Read every value below as a machine-learned estimate of what the stated method would give, not as a calculation or measurement. Some random noise has been added.

Turning to Au(111) bonded to Nb2O5(111) (B-type pentoxide structure) with 0.29 ML of C in between (remark: not checked against measurements), the estimated r2SCAN separation energy per unit area (after relaxation, impurity kept on the side that minimizes the energy) amounts to 0.1 J/m².
[estimated r2SCAN+rVV10] The work of separation after relaxation for Cr(110) on NiGe(011) (MnP structure) with 1.3e15 atoms/cm² of Cl where the two meet (remark: this method has passed no lab check, and failed one on pairs that react) is about 0.95 J/m2.
System: the Sb(0001)/ε-TaN-type TaN(10-11) interface with S at 2.14 monolayer coverage (remark: this method has passed no lab check, and failed one on pairs that react); functional: estimated r2SCAN+rVV10; relaxed work of separation: 0.62 J/m².
The estimated r2SCAN interfacial work of separation (both surfaces relaxed, impurity retained by the one that binds it more strongly) for a film of Cu(111) on TiO2(110) (rutile structure) with 3.9e14 Ti atoms per square centimetre at the interface (remark: not checked against measurements) is 1.2 J/m2.
The interfacial work of separation obtained with estimated r2SCAN+rVV10 for Sc2O3(110) (bixbyite structure) covered first with 5.9 atoms/nm² of S and then with Rh(001) (remark: this method failed a lab check: a work of adhesion's change between two substrates) is 0.4 J/m².
With estimated r2SCAN+rVV10, the relaxed separation work (lower of the values for leaving the impurity on the film or on the substrate) for B-type pentoxide-type Nb2O5(111) coated with Mo(110), with a sheet density of 9.9e14 P atoms per cm² at the boundary (remark: this method failed a lab check: a work of adhesion's change between two substrates) is 0.4 J/m2.
Question: For Tl(0001) bonded to aluminium diboride-type MgB2(10-11) with 11.1 atoms/nm² of N in between (remark: this method has passed no lab check, and failed one on pairs that react), what is the relaxed separation work (lower of the values for leaving the impurity on the film or on the substrate) in estimated r2SCAN+rVV10? Answer: 0.9 J/m2.
For Si-ended X1 oxyorthosilicate-type La2SiO5(010) coated with Nb(110), with 5.7 atoms of Cl per square nanometre at the boundary (remark: this method failed a lab check: a work of adhesion's change between two substrates), estimated r2SCAN+rVV10 gives the work of separation (relaxed, with the impurity staying on whichever surface gives the lower energy) as 0.61 J/m2.
With exchange and correlation described by estimated r2SCAN, the interfacial work of separation (both surfaces relaxed, impurity retained by the one that binds it more strongly) for the Mo(110)/rock salt-type NaCl(110) stack with 9.1 atoms of B per square nanometre between the layers (remark: not checked against measurements) is 0.4 J/m2.
Estimated r2SCAN puts the separation energy per unit area (after relaxation, impurity kept on the side that minimizes the energy) for the Ru(0001)/molybdite-type MoO3(100) junction incorporating 5.2 atoms/nm² of S (remark: not checked against measurements) at 0.02 J/m2.
Estimated r2SCAN relaxed work of adhesion for Pt(001) on ZrO2(001) (tetragonal zirconia structure) with F at 4.6 atoms per nm² between them (remark: not checked against measurements): 1.31 J/m2.
The value we adopt for the estimated r2SCAN+rVV10 relaxed separation energy per unit area of fluorite-type CaF2(111) coated with Cu3Au(111), with an amount of Cl equivalent to 0.50 ML at the boundary (remark: this method failed a lab check: a work of adhesion's change between two substrates) is 0.43 J/m².
Using estimated r2SCAN+rVV10, we find that the relaxed film-substrate work of separation for the Au(001)/caesium chloride-type RuSi(110) interface with an amount of Si equivalent to 0.67 ML (remark: this method has passed no lab check, and failed one on pairs that react) is about 2.6 J/m2.
What does estimated r2SCAN+rVV10 give for the interfacial work of separation of the Na(110)/ZrO2(210) (polar orthorhombic hafnia structure) junction incorporating O at a coverage of 0.89 ML (remark: this method failed a lab check: a work of adhesion's change between two substrates)? 0.63 J/m2.
With estimated r2SCAN+rVV10, the film-substrate work of separation (including relaxation, with the impurity remaining on the surface where it is more stable) for the Sn(100)/B-ended aluminium diboride-type ZrB2(0001) interface after the addition of 1/2 ML of Mg (remark: this method has passed no lab check, and failed one on pairs that react) is 1.8 J/m2.
For the interfacial work of separation for Ga(010) bonded to wurtzite-type BeO(11-20) with H at 11.8 atoms per nm² in between (remark: this method failed a lab check: a work of adhesion's change between two substrates), the estimated r2SCAN+rVV10 value is 0.3 J/m2.
Estimated relaxed work of adhesion for Au(001)/X2 oxyorthosilicate-type Y2SiO5(-111) with 3/4 ML of H between film and substrate (remark: this method failed a lab check: a work of adhesion's change between two substrates) (estimated r2SCAN+rVV10): 1.2 J/m2.
